{"formula": "SrMn3O6", "sg": "Cc", "xc": "ML-r2SCAN+U and HSE06", "electronic dielectric constant": 4.9}
{"formula": "Mo2N(001) covered by Al3Sc(111)", "xc": "ML-r2SCAN+rVV10", "remark": "this method failed a lab check", "interfacial work of separation [J m⁻²]": 2.9}